Neural-network predictions for real and hypothetical materials (not simulated directly)

When MgV2O6 (space group I4mm) is calculated with ML-GW (G0W0@r²SCAN), the estimated band gap is 3.46 eV.
We ran ML-HSE on Ba2Ca2As2O (space group I4mm, no. 107) and found that its estimated band gap is 1.31 eV.
When Na2SrAl4Si4O16 (space group Iba2) is calculated with ML-HSE, the estimated band gap is 6.52 eV.
When Cs4Na2ScGaF12 (space group R-3m, no. 166) is calculated with ML-HSE, the estimated band gap is 8.80 eV.
When Rb2FeSnTe4 (space group Fddd, no. 70) is calculated with ML-DD-r²SCANH with spin-orbit coupling, the estimated band gap is 1.56 eV.
When Y4CS2Se (space group P2/m, no. 10) is calculated with ML-HSE, the estimated band gap is 0.00 eV.
When Mg2InWO6 (space group C2/c) is calculated with ML-HSE, the estimated band gap is 1.60 eV.
We ran ML-HSE on Ba2GeS3F2 (space group Pnma, no. 62) and found that its estimated band gap is 3.87 eV.
We ran ML-HSE on TiGeO2 (space group Pmmn) and found that its estimated band gap is 0.00 eV.
We ran ML-HSE on SeZrWN4 (space group P21/m, no. 11) and found that its estimated band gap is 1.38 eV.
We ran ML-HSEsol on Hf4Nb3MoO16 (space group P21/m, no. 11) and found that its estimated band gap is 1.12 eV.
When PaIn2TeWN5 (space group C2/m) is calculated with ML-HSE, the estimated band gap is 1.45 eV.